Surrogate-model predictions

Task: estimate the ML-r²SCAN result for the germanium–vacancy pair moving on the zirconium sublattice in ZrN (Fm-3m) (rock-salt).
Answer: migration barrier 2.95 eV

Task: estimate the ML-predicted r²SCAN result for hydrogen hopping between interstitial positions in TiO2 (P4_2/mnm) (rutile, 1- charge state).
Answer: migration barrier 0.94 eV

Task: estimate the surrogate r²SCAN result for lutetium hopping between interstitial positions in BN (P6_3/mmc) (hexagonal, 3+ charge state).
Answer: migration barrier 0.97 eV

Task: estimate the ML-predicted HSE result for the boron–vacancy pair moving on the yttrium sublattice in Y2O3 (Ia-3) (bixbyite, 3- charge state).
Answer: migration barrier 2.2 eV

Task: estimate the surrogate r²SCAN result for cobalt hopping between interstitial positions in AlAs (F-43m) (zinc-blende, 1+ charge state).
Answer: migration barrier 0.63 eV

Q: What does estimated r²SCAN give for chromium hopping between interstitial positions in CaF2 (Fm-3m) (fluorite-type, 1+ charge state)?
A: The migration barrier is 1.72 eV.

Q: What does ML-estimated r²SCAN give for copper hopping between interstitial positions in LiTaO3 (R3c) (rhombohedral, neutral charge state)?
A: The migration barrier is 0.76 eV.

Q: What does ML-estimated HSE give for ruthenium hopping between interstitial positions in Al2O3 (C2/m) (θ-phase, 4+ charge state)?
A: The migration barrier is 1.89 eV.

Task: estimate the ML-predicted HSE result for the gold–vacancy pair moving on the carbon sublattice in SiC (F-43m) (3C, 1+ charge state).
Answer: migration barrier 5.14 eV

Task: estimate the estimated r²SCAN result for Ti migration by the interstitial mechanism in ZnO (P63mc) (wurtzite, charge +4).
Answer: migration barrier 1.46 eV

Task: estimate the ML-estimated HSE result for carbon hopping between interstitial positions in HfO2 (P2_1/c) (monoclinic, 2+ charge state).
Answer: migration barrier 1.37 eV

Task: estimate the surrogate r²SCAN result for platinum hopping between interstitial positions in GaSb (F-43m) (zinc-blende, neutral charge state).
Answer: migration barrier 0.54 eV

Task: estimate the ML-r²SCAN result for cobalt hopping between interstitial positions in ZnTe (F-43m) (zinc-blende, neutral charge state).
Answer: migration barrier 0.29 eV

Task: estimate the ML-estimated r²SCAN result for lutetium hopping between interstitial positions in SiGe (F-43m) (ordered zinc-blende, 3+ charge state).
Answer: migration barrier 1.67 eV

Task: estimate the estimated r²SCAN result for tungsten hopping between interstitial positions in Ga2O3 (C2/m) (β-phase, 1+ charge state).
Answer: migration barrier 0.94 eV

Task: estimate the surrogate HSE result for the titanium–vacancy pair moving on the beryllium sublattice in BeO (P6_3mc) (wurtzite, 2- charge state).
Answer: migration barrier 2.27 eV